Output of a DFT surrogate for possibly hypothetical materials (not first-principles results)

We ran ML-r²SCAN on orthorhombic Sr7Ca14In3N6 (No. 20) and found that its bulk elastic modulus is 33.6 GPa.
When ZnO(0001) covered by Ho is calculated with ML-r²SCAN, the interface energy per unit area is -7.10 J m⁻².
We ran ML-r2SCAN and HSE06 on PmScO3 (Pnma) and found that its static εr is 24.5.
We ran an ML model of the study of adsorption in HSE06 (starting from r2SCAN's structures) on orthorhombic Ta4GaC2(001) (No. 63) and found that its HSE06-calculated hydrogen adsorption energy ΔE_H is -1.35 eV.